Q: What does ML-r2SCAN+rVV10 with HSE06 band edges give for the point defect Pm(Hg) in MgHgCd₂Se₄ in I4̄2m, no. 121 (in the growth limit that most favours this defect) (remark: further charges may be stable)?
A: The E_form (EF at midgap) is 0.9 eV.

Task: estimate the ML model of the study of a defect (r2SCAN, against HSE06's band edges) result for the point defect Kᵢ in chalcopyrite MgGeAs₂ (remark: further charges may be stable).
Answer: mid-gap defect formation energy in the most favourable chemical-potential limit 3.0 eV

Task: estimate the ML-r2SCAN with HSE06 band edges result for Y on Zn's site in MgZn3S4 in I-42m (in the growth that favours it most) (remark: further charges may be stable).
Answer: E_form (EF at midgap) 0.9 eV

Q: What does an ML model of the study of a defect (r2SCAN, against HSE06's band edges) give for the point defect Pt(Si) in CdSiN₂ in Pna2₁, no. 33 (remark: further charges may be stable)?
A: The mid-gap defect formation energy in the most favourable chemical-potential limit is 7.0 eV.

Q: What does ML-r2SCAN with HSE06 band edges give for the point defect V(O) in H₅C₂N₂O₃ in I4₁/a, no. 88 (in the growth limit that most favours this defect) (remark: further charges may be stable)?
A: The E_form (EF at midgap) is 1.5 eV.

Task: estimate the ML model of the study of a defect (r2SCAN+rVV10, against HSE06's band edges) result for the point defect Feᵢ in AgMg₂InSe₄ in Cm, no. 8 (remark: further charges may be stable).
Answer: mid-gap defect formation energy in the most favourable chemical-potential limit 1.7 eV

Task: estimate the ML-r2SCAN with HSE06 band edges result for the point defect Br(Se) in Na₂BeSiSe₄ in C2/c, no. 15 (in the growth limit that most favours this defect) (remark: further charges may be stable).
Answer: E_form (EF at midgap) 1.3 eV

Task: estimate the ML-r2SCAN+rVV10 with HSE06 band edges result for Sb on Sn's site in Cu2CdSnTe4 in I-42m (in the growth that favours it most) (remark: further charges may be stable).
Answer: E_form (EF at midgap) 0.7 eV

Task: estimate the ML-r2SCAN+rVV10 with HSE06 band edges result for the point defect Te(S) in RaS₃ in P4̄2₁m, no. 113 (in the growth limit that most favours this defect) (remark: further charges may be stable).
Answer: E_form (EF at midgap) 0.4 eV

Q: What does ML-r2SCAN with HSE06 band edges give for the point defect V(Ge) in Tm₂Sn₃Ge₃Se₃S₆ in Pmn2₁, no. 31 (in the growth limit that most favours this defect) (remark: further charges may be stable)?
A: The E_form (EF at midgap) is 0.1 eV.

Task: estimate the ML-r2SCAN+rVV10 with HSE06 band edges result for As on S's site in BaS2 in C2/c (in the growth that favours it most) (remark: further charges may be stable).
Answer: E_form (EF at midgap) 2.4 eV

Q: What does ML-r2SCAN with HSE06 band edges give for the point defect Al(Ti) in ZnTiO₃ in R3̄, no. 148 (in the growth limit that most favours this defect) (remark: further charges may be stable)?
A: The E_form (EF at midgap) is 0.5 eV.

Q: What does ML-r2SCAN with HSE06 band edges give for Br on S's site in LaPS in Pnma (in the growth that favours it most) (remark: further charges may be stable)?
A: The E_form (EF at midgap) is -0.3 eV.

Task: estimate the ML model of the study of a defect (r2SCAN, against HSE06's band edges) result for the point defect Mo(Li) in LiB₃ in P4/mbm, no. 127 (remark: further charges may be stable).
Answer: mid-gap defect formation energy in the most favourable chemical-potential limit 4.5 eV

Task: estimate the ML-r2SCAN with HSE06 band edges result for the point defect S(Se) in Cu₂MnSnSeS₃ in P1, no. 1 (in the growth limit that most favours this defect) (remark: further charges may be stable).
Answer: E_form (EF at midgap) 0.0 eV

Task: estimate the ML model of the study of a defect (r2SCAN, against HSE06's band edges) result for interstitial Na in BeO in P63mc (remark: further charges may be stable).
Answer: mid-gap defect formation energy in the most favourable chemical-potential limit 5.4 eV

Task: estimate the ML-r2SCAN+rVV10 with HSE06 band edges result for the point defect N(O) in β-Tl₂TeO₃ (in the growth limit that most favours this defect) (remark: further charges may be stable).
Answer: E_form (EF at midgap) 3.2 eV

Task: estimate the ML-r2SCAN with HSE06 band edges result for S vacancy in Ag2BaGeS4 in I-4 (in the growth that favours it most) (remark: further charges may be stable).
Answer: E_form (EF at midgap) 1.3 eV

Task: estimate the ML-r2SCAN+rVV10 with HSE06 band edges result for the point defect F(Te) in Cd₃BeTe₄ in I4̄2m, no. 121 (in the growth limit that most favours this defect) (remark: further charges may be stable).
Answer: E_form (EF at midgap) 2.2 eV

Task: estimate the ML-r2SCAN with HSE06 band edges result for Li on Zn's site in La3ZnAlS7 in P63 (in the growth that favours it most) (remark: further charges may be stable).
Answer: E_form (EF at midgap) 0.0 eV

Task: estimate the ML-r2SCAN+rVV10 with HSE06 band edges result for the point defect Ge(P) in ordered InAs₀.₅P₀.₅ in Cmmm, no. 65 (in the growth limit that most favours this defect) (remark: further charges may be stable).
Answer: E_form (EF at midgap) 0.8 eV

Task: estimate the ML-r2SCAN with HSE06 band edges result for the point defect Al(Sn) in Mg₂SnGeP₄ in I4̄, no. 82 (in the growth limit that most favours this defect) (remark: further charges may be stable).
Answer: E_form (EF at midgap) 0.4 eV

Task: estimate the ML-r2SCAN+rVV10 with HSE06 band edges result for the point defect V(Sn) in Sr₅Sn₂As₆ in Pbam, no. 55 (in the growth limit that most favours this defect) (remark: further charges may be stable).
Answer: E_form (EF at midgap) 1.5 eV

Task: estimate the ML-r2SCAN+rVV10 with HSE06 band edges result for Se on Zn's site in Zn2OSe in I-42d (in the growth that favours it most) (remark: further charges may be stable).
Answer: E_form (EF at midgap) 2.5 eV

Task: estimate the ML model of the study of a defect (r2SCAN+rVV10, against HSE06's band edges) result for the point defect Sᵢ in Cu₂CdGeTe₃Se in Cm, no. 8 (remark: further charges may be stable).
Answer: mid-gap defect formation energy in the most favourable chemical-potential limit 2.0 eV

Task: estimate the ML-r2SCAN with HSE06 band edges result for the point defect Sb(Hg) in Bi₂HgSb₂S₅ in Cm, no. 8 (in the growth limit that most favours this defect) (remark: further charges may be stable).
Answer: E_form (EF at midgap) 0.0 eV

Task: estimate the ML-r2SCAN with HSE06 band edges result for Mg on Cu's site in Cu2CdNiS4 in Pmn21 (in the growth that favours it most) (remark: further charges may be stable).
Answer: E_form (EF at midgap) 0.4 eV

Task: estimate the ML-r2SCAN+rVV10 with HSE06 band edges result for the point defect As(Se) in ZnSc₂Se₄ in Fd3̄m, no. 227 (in the growth limit that most favours this defect) (remark: further charges may be stable).
Answer: E_form (EF at midgap) 1.4 eV

Task: estimate the ML model of the study of a defect (r2SCAN, against HSE06's band edges, with one trapped carrier's self-interaction removed) result for the point defect Si(V) in Bi₂₄V₂O₄₁ in P222, no. 16 (remark: further charges may be stable).
Answer: mid-gap defect formation energy in the most favourable chemical-potential limit 0.2 eV

Q: What does ML-r2SCAN with HSE06 band edges give for the point defect Sᵢ in ordered Sn₀.₈₇₅Si₀.₁₂₅S₂ in Immm, no. 71 (in the growth limit that most favours this defect) (remark: further charges may be stable)?
A: The E_form (EF at midgap) is 0.9 eV.

Task: estimate the ML model of the study of a defect (r2SCAN, against HSE06's band edges) result for the point defect Pdᵢ in Li₂Ga₂TeSe₃ in C2, no. 5 (remark: further charges may be stable).
Answer: mid-gap defect formation energy in the most favourable chemical-potential limit 1.5 eV

Task: estimate the ML-r2SCAN with HSE06 band edges result for the point defect Co(Sb) in SbCoO₃ in R3c, no. 161 (in the growth limit that most favours this defect) (remark: further charges may be stable).
Answer: E_form (EF at midgap) 1.3 eV